Values estimated by a neural network for possibly hypothetical materials

Sn (tin) (space group Fd-3m), dilute W solute | ML-DFT-r2SCAN | impurity solution energy relative to its pure element: 3.76 eV